- Pd4AuAl5 (space group P4/mmm): ML-r²SCAN intraband plasma frequency 7.33 eV
- Sc2(CS3)3 (space group I213), S vacancy: ML-r2SCAN with HSE06 band edges (remark: further charges may be stable) acceptor level (0/−) above E_v 2.73 eV
- Sr5Mo2N7 (space group P-1), P incorporated on the N sublattice: ML-r2SCAN with HSE06 band edges (remark: further charges may be stable) acceptor level (0/−) above E_v 1.79 eV
- two-layer ThNI: ML-r2SCAN+rVV10 (remark: this method failed a lab check) interlayer separation energy 0.277 J/m^2
- P63/mmc Ru(10-10) on P63/mmc SrIn2P2(0001): ML-r2SCAN+rVV10 with HSE06 band edges (remark: this method failed a lab check) n-type Schottky barrier height 0.93 eV
- Ti8Mg (space group P2/m), (11-1) surface: ML-r²SCAN work function 3.70 eV
- SrLaAl2Ge (space group Cmcm): ML-r²SCAN estimated energy band gap 0.00 eV
- KRaGdWO6 (space group F-43m): ML-r²SCAN static ε_r 41.4
- YNi on amorphous SiO2: ML-r²SCAN (remark: a learned potential made the glass; this method failed a lab check) eWF 3.19 eV
- two-layer TiNBr: ML-r2SCAN+rVV10 (remark: this method failed a lab check) interlayer separation energy 0.245 J/m^2
- Zr2SiC (space group R-3m): ML-r²SCAN formation energy -0.79 eV/atom
- In0.875Al0.125P/In0.75Ga0.25P on GaAs(001): ML-HSE06+SOC (remark: this method failed a lab check) ΔE_v (In0.875Al0.125P relative to In0.75Ga0.25P) -0.02 eV